Estimates for ideal, clean interfaces

PdHg(110) (P4/mmm)/Rh(111) (Fm-3m) interface by ML-r2SCAN+rVV10 => work of separation 3 J/m²
TiAl(110) (P4/mmm)/TaIr<sub>3</sub>(100) (Pm-3m) interface by ML-r2SCAN+rVV10 => work of separation 6.56 J/m²
film of Cu(111) on FeSi-type CoSi(001) by ML-r2SCAN+rVV10 (remark: this method has passed no lab check, and failed one on pairs that react) => work of separation 3.27 J/m²
Cu(111) (Fm-3m)/NiMnSb(111) (F-43m) interface by ML-r2SCAN+rVV10 => work of separation 2.83 J/m²